Properties predicted by machine learning for materials that may not exist (not simulated directly)

[ML-GGA-PBEsol] Si3Au [#223], (100) surface plane: specific surface energy = 1.0 J/m2
[ML-r2SCAN+U] FeBiCs4O6 [#38], (010) surface plane: specific surface energy = 0.3 J/m2
[ML-r²SCAN] Zn3ReHf4 [#47], (001) surface plane: specific surface energy = 1.9 J/m2
[ML-r2SCAN+rVV10] Re2NbTi [#225], (110) surface plane: specific surface energy = 3.4 J/m2
[ML-r2SCAN+rVV10] Ag2PtLa3 [#139], (101) surface plane: specific surface energy = 1.0 J/m2
[ML-r²SCAN] Sr8As2N3 [#12], (31-2) surface plane: specific surface energy = 0.5 J/m2
[ML-r²SCAN] KSr2CuLa2Ta2O12 [P42/n], (001) surface: specific surface energy = 1.1 J/m2
[ML-r²SCAN] BaZnO2 (barium zincate) [#152], (0001) surface plane: specific surface energy = 1.0 J/m2
[ML-r²SCAN] MnYSiN [#129], (001) surface plane: specific surface energy = 1.5 J/m2
[ML-r²SCAN] O4GeTe7 [#146], (11-20) surface plane: specific surface energy = 0.2 J/m2
[ML-r²SCAN] AgBa4 [#221], (111) surface plane: specific surface energy = 0.3 J/m2
[ML-r²SCAN] Ru3Co [P63/mmc], (20-21) surface: specific surface energy = 2.9 J/m2
[ML-r²SCAN] Mo3GaN5 [#63], (001) surface plane: specific surface energy = 1.5 J/m2
[ML-GGA-PBEsol] Nb2Ge [#189], (21-30) surface plane: specific surface energy = 2.3 J/m2
[ML-r²SCAN] Al4FeRh3 [#123], (104) surface plane: specific surface energy = 2.1 J/m2
[ML-r²SCAN] Ir3Ta5 [#178], (10-12) surface plane: specific surface energy = 2.9 J/m2
[ML-r²SCAN] Co6Ta6Si [#8], (31-1) surface plane: specific surface energy = 2.9 J/m2
[ML-r²SCAN] La4CeC4 [C2/m], (31-2) surface: specific surface energy = 0.7 J/m2
[ML-r²SCAN] Sr4InO5 [I4], (120) surface: specific surface energy = 0.5 J/m2
[ML-r²SCAN] Sc3YP2 [#12], (001) surface plane: specific surface energy = 1.2 J/m2
[ML-r²SCAN] Sr3Cu3Sb4Pd [#71], (121) surface plane: specific surface energy = 0.6 J/m2
[ML-r²SCAN] Ca2Te3O8 [#15], (10-1) surface plane: specific surface energy = 0.4 J/m2
[ML-r²SCAN] AuAg3La4 [#123], (102) surface plane: specific surface energy = 0.8 J/m2
[ML-r²SCAN] PtFe3Mn4 [#166], (11-20) surface plane: specific surface energy = 1.9 J/m2